LaNbO₄ (C2/c), H in an interstitial position (Hᵢ) by ML-DD-RSH-CAM (remark: further charges may be stable) → donor level (+/0) above Ev 4.76 eV
Ca₇Ga₂GeN₈ (Pbcm), Ga antisite on the N site (Ga_N) by ML-r2SCAN with HSE06 band edges (remark: further charges may be stable) → donor level (+/0) above Ev 1.44 eV
MgGeSe2 (P-3m1), Mg on Ge's site by ML-HSE06 (remark: further charges may be stable) → donor level (+/0) above Ev 0.01 eV
Fr₆SnCl₈ (R3̄), Sb incorporated on the Sn sublattice (Sb_Sn) by ML-r2SCAN+rVV10 with HSE06 band edges (remark: further charges may be stable) → donor level (+/0) above Ev 2.53 eV
In2O3 (Ia-3), Au on In's site by ML-r2SCAN with HSE06 band edges (remark: further charges may be stable) → donor level (+/0) above Ev 1.28 eV
AgTaO₃ (R3̄c), N incorporated on the O sublattice (N_O) by ML-HSE06 (remark: further charges may be stable) → donor level (+/0) above Ev 0.80 eV
BaCa₂(CO₃)₂F₂ (Cmcm), S incorporated on the F sublattice (S_F) by ML-HSE06 (remark: further charges may be stable) → donor level (+/0) above Ev 2.47 eV
Sr₂Si (Pnma), La incorporated on the Sr sublattice (La_Sr) by ML-HSE06 (remark: further charges may be stable) → donor level (+/0) above Ev 0.80 eV
GaSe (C2/m), F on Se's site by ML-HSE06 (remark: further charges may be stable) → donor level (+/0) above Ev 1.05 eV
In₃AlN₄ (Cm), Fe incorporated on the In sublattice (Fe_In) by ML-r2SCAN with HSE06 band edges (remark: further charges may be stable) → donor level (+/0) above Ev 0.56 eV
BiRhSe (P2₁3), F incorporated on the Se sublattice (F_Se) by ML-r2SCAN with HSE06 band edges (remark: further charges may be stable) → donor level (+/0) above Ev 0.69 eV